Rough figures, taken from calculations and perturbed at random.

Entry for S in place of Ge or Si at the interface of Si on Si0.75Ge0.25(001) (1.66×10¹⁴ per cm²) (remark: the alloy is an ordered stand-in): approximate r²SCAN partitioning energy (bulk Si minus bulk Si0.75Ge0.25) = about -0.06 eV.
Checked the approximate r²SCAN E(impurity at interface) − E(impurity in bulk Si) for interfacial Br_i in Si0.75Ge0.25/Si(110) (1.19 x 10^14 cm^-2) (remark: another sort of site lies lower; the alloy is an ordered stand-in) and got -0.1 eV.
The approximate r²SCAN prediction for the E(impurity at interface) − E(impurity in bulk Si) of Be replacing Ge or Si at the interface between Si0.5Ge0.5 and the Si(110) substrate (1.19 x 10^14 cm^-2) (remark: the alloy is an ordered stand-in) is about -0.52 eV.
Question: For InAs/In0.8125Al0.1875As0.6875P0.3125 on InAs(001), what is the valence band offset (InAs relative to In0.8125Al0.1875As0.6875P0.3125) in approximate HSE06 + SOC? Answer: 0.27 eV.
The approximate HSE06 result for the conduction band offset (In0.5Al0.5As relative to InP) of the In0.5Al0.5As/InP(001) interface is about 0.11 eV.
